Y4Co7Si6 in Im-3m by ML-PBEsol => shear modulus G 95 GPa